Approximate values from a learned model (not calculations).

- rhombohedral ordered Hf0.25Ti0.75(10-14) (space group R-3m): ML-DFT-r2SCAN work function 3.6 eV
- HfLaAlOxNy glass (Hf:La:Al = 42:30:28, O:N = 36:64): ML-DFT-r2SCAN (remark: a learned potential made the glass) ε(0) 22
- trigonal RbTlSnF6 (space group P-31c): ML-DFT-r2SCAN ε∞ 2.2
- cubic Li3Se4(311) (space group Fd-3m): ML-r2SCAN+rVV10 surface energy 0.3 J/m2
- cubic Pt (space group Fm-3m), Ti in dilute solid solution: ML-DFT-r2SCAN solution energy relative to the elemental solute -4.1 eV
- rhombohedral La2MoO6 (space group R3m): ML-DFT-r2SCAN ε∞ 4.4
- orthorhombic LuScSbTe(001) (space group Pmma): ML-DFT-r2SCAN adsorption energy E_ads of H at the r2SCAN level 0.0 eV
- Si0.08As0.23S0.69 glass: ML-r2SCAN+D3 (remark: a learned potential made the glass) E_form -0.2 eV atom⁻¹
- rhombohedral Sb(0001)/tetragonal HgCdTe2(001) [zincblende (100)] interface: ML-r2SCAN+rVV10 with HSE06 band edges (remark: this method failed a lab check) n-type barrier height -0.1 eV
- Ta3Bi–amorphous Al2O3 interface, interfacial oxygen 2 nm⁻²: ML-DFT-r2SCAN (remark: a learned potential made the glass) W_sep (unrelaxed) 1.3 J/m2
- Ca3EuTi4O12 (space group Pm): ML-DFT-PBEsol modulus of elasticity in shear 94 GPa
- orthorhombic Ba(OH)I(100) (space group Pnma), from the bulk band edges: ML-r2SCAN+rVV10 ionization potential (IP) 6.0 eV